ML-DFT-r2SCAN predicts that Fe₅Si₂P (I4/mcm) has a mean sound speed of 4.3 km s⁻¹.
ML-DFT-r2SCAN predicts that BeAl2Te4 (Amm2) has a r2SCAN gap without SOC of 1.4 eV.